Surrogate-model predictions for materials that may not exist:

[ML-r²SCAN] Mg₅Ga₃PtAu (P2/m): estimated energy gap = 0.00 eV